* LaCoCuN2 (I-4m2): ML-r2SCAN, quasi-harmonic to first order r²SCAN orientation-averaged coefficient of linear thermal expansion at 300 K 9.1 ×10⁻⁶ K⁻¹